Values estimated by a neural network

hexagonal Al10Mn7Ti2GdB2 (P6/mmm), (10-10) surface plane
functional: ML-r2SCAN
γ_surf: 1.7 J/m^2

orthorhombic MgTiF6 (magnesium hexafluorotitanate) (Pnna)
functional: ML-r²SCAN+U
average linear thermal expansion coefficient at 300 K: 21 ppm/K

film of crystalline NbLuN2 on a-ZrO2
functional: ML-r2SCAN
remark: a learned potential made the glass; this method failed a lab check
effective metal work function: 3.5 eV

orthorhombic NbKN2 (Pbca), (102) surface plane
functional: ML-r2SCAN
E_vac − E_VBM: 2.8 eV

non-crystalline As-Te-Si (38 at.% Te and 18 at.% Si, balance As)
functional: ML-r2SCAN
remark: a learned potential made the glass
static relative permittivity: 15

MoNi4 on AlN(000-1)
functional: ML-r²SCAN with HSE06 band edges
remark: this method failed a lab check
electron Schottky barrier: 3.0 eV

monoclinic Cs3CoC6N6 (P21/c)
functional: ML-r2SCAN
elastic shear modulus: 5 GPa

Os(0001) on LiGaO2(010) (β-NaFeO2 structure)
functional: ML-r²SCAN+rVV10 with HSE06 band edges
electron Schottky barrier: 1.7 eV

monoclinic ordered Cd0.2Zn0.8Te (P21)
functional: ML-r2SCAN
ΔEf: -0.6 eV/atom

film of Be3Tc on a-SiO2
functional: ML-r2SCAN
remark: a learned potential made the glass; this method failed a lab check
effective metal work function: 3.9 eV

monoclinic CaSiO3 (calcium metasilicate) (C2/c)
functional: ML-r²SCANh
remark: without LO-TO splitting
ω_max(Γ): 1141 cm-1

Co(0001) on TiSi2(010) (C54 structure)
functional: ML-r²SCAN+rVV10
remark: this method failed a lab check
interfacial work of separation: 3.8 J/m^2

BaAuIn2Ga (I4mm)
functional: ML-r2SCAN
bulk modulus B0: 56 GPa

SrNbNi20Sb4P2 (Pm-3m)
functional: ML-r2SCAN
bulk modulus B0: 176 GPa

non-crystalline silicon lanthanum tantalum oxide (Si0.72La0.21Ta0.07O1.93)
functional: ML-r2SCAN
remark: a learned potential made the glass
predicted gap with tail states: 4.4 eV

non-crystalline Te-Si-Se (14 at.% Si and 9 at.% Se, balance Te)
functional: ML-r²SCAN with HSE06's shift
remark: a learned potential made the glass; this method failed a lab check
predicted optical band gap Eg from the Tauc plot: 0.7 eV